- cubic ordered Mo2Se0.5S0.5 (space group Pm-3m): ML-r²SCAN (remark: probably metallic, and in good metals electrons carry most of the heat) minimum lattice thermal conductivity 0.93 W/(m K)
- SbBiS3 (space group Pnma): ML-r2SCAN+rVV10 shifted to the HSE06 gap estimated onset above band gap 0.212 eV
- tetragonal calcium gold aluminum antimonide Ca2Au2AlSb (space group I-42d): ML-r2SCAN shifted to the HSE06 gap refractive index at 589 nm (across c) 4.35
- tetragonal calcium indium palladium nitride Ca2InPdN (space group P4/mmm): ML-r²SCAN (remark: probably metallic, and in good metals electrons carry most of the heat) minimum lattice thermal conductivity 0.741 W/(m K)
- rhombohedral YScFe3Cu4Ni3 (space group R-3): ML-r²SCAN least unscreened plasma energy over polarisations 2.92 eV
- ZnGa2GeN4 (space group I-42m): ML-r²SCAN vibrational free energy (600 K) -18 meV/atom
- tetragonal Y5Ir2Bi intermetallic (space group I4/mcm): ML-r²SCAN plasmonic quality −ε1/ε2 at 633 nm 0.02
- K6Na9Sr2Sc4P9O38 (space group P-1): ML-r²SCAN hole polaron binding 492 meV